# Machine-learning estimates for real and hypothetical materials (not first-principles results)

At the ML-r²SCAN level, hexagonal Y10Ge3Te3 (space group #189) shows a maximum ρλ over the transport axes of 40.8 ×10⁻¹⁶ Ω m². At the ML-r²SCAN level, orthorhombic Cu5Fe2Mg (space group #55) shows a maximum ρλ over the transport axes of 14.8 ×10⁻¹⁶ Ω m². According to ML-r²SCAN, tetragonal Ga3Rh4Ag2S (space group #115) has a maximum ρλ over the transport axes of 38.5 ×10⁻¹⁶ Ω m². According to ML-r²SCAN, orthorhombic CrGaLa (space group #62) has a maximum ρλ over the transport axes of 78 ×10⁻¹⁶ Ω m². According to ML-r²SCAN, Ta4V2Si3Rh9 (space group P-3m1) has a maximum ρλ over the transport axes of 34.3 ×10⁻¹⁶ Ω m². According to ML-r²SCAN, hexagonal Au3Y3Li2 (space group #193) has a maximum ρλ over the transport axes of 26.6 ×10⁻¹⁶ Ω m². At the ML-r²SCAN level, tetragonal AlLaCa2 (space group #99) shows a maximum ρλ over the transport axes of 68 ×10⁻¹⁶ Ω m². At the ML-r²SCAN level, monoclinic Al2GaNi6 (space group #15) shows a maximum ρλ over the transport axes of 14.9 ×10⁻¹⁶ Ω m². According to ML-r²SCAN, Mg3In2Ta2 (space group P-1) has a maximum ρλ over the transport axes of 31.4 ×10⁻¹⁶ Ω m². According to ML-r²SCAN, orthorhombic Ni5ScP3 (space group #63) has a maximum ρλ over the transport axes of 26.0 ×10⁻¹⁶ Ω m². According to ML-r²SCAN, Ga3Mg7Ir4 (space group C2/m) has a maximum ρλ over the transport axes of 30.9 ×10⁻¹⁶ Ω m². At the ML-r²SCAN level, monoclinic Al2CuPd6 (space group #15) shows a maximum ρλ over the transport axes of 15.6 ×10⁻¹⁶ Ω m². At the ML-r²SCAN level, tetragonal HfInGa2 (space group #123) shows a maximum ρλ over the transport axes of 10.8 ×10⁻¹⁶ Ω m². At the ML-r²SCAN level, monoclinic FeDy2Ge2 (space group #12) shows a maximum ρλ over the transport axes of 83 ×10⁻¹⁶ Ω m². According to ML-r²SCAN+rVV10, monoclinic La6Ge2Te3S (space group #12) has a maximum ρλ over the transport axes of 36.4 ×10⁻¹⁶ Ω m². At the ML-r²SCAN level, orthorhombic ZnZrMg2 (space group #63) shows a maximum ρλ over the transport axes of 31.8 ×10⁻¹⁶ Ω m². According to ML-r²SCAN, tetragonal Ga2InSr3 (space group #123) has a maximum ρλ over the transport axes of 17.1 ×10⁻¹⁶ Ω m². According to ML-r²SCAN+rVV10, Bi3As (space group R-3m) has a maximum ρλ over the transport axes of 63 ×10⁻¹⁶ Ω m². At the ML-r²SCAN level, Sr2Ni3IrSb4 (space group P-4m2) shows a maximum ρλ over the transport axes of 41.6 ×10⁻¹⁶ Ω m². At the ML-r²SCAN level, monoclinic AuPd6Nb10Mg12 (space group #10) shows a maximum ρλ over the transport axes of 34.2 ×10⁻¹⁶ Ω m². According to ML-r²SCAN, tetragonal Nb4Ta3Ti (space group #123) has a maximum ρλ over the transport axes of 6.6 ×10⁻¹⁶ Ω m². At the ML-r²SCAN level, tetragonal Ba2Ni3Ge4Bi (space group #115) shows a maximum ρλ over the transport axes of 52 ×10⁻¹⁶ Ω m². According to ML-r²SCAN, orthorhombic PdZn2Mg3 (space group #65) has a maximum ρλ over the transport axes of 12.1 ×10⁻¹⁶ Ω m². According to ML-r²SCAN, monoclinic PtRhNi (space group #8) has a maximum ρλ over the transport axes of 9.6 ×10⁻¹⁶ Ω m².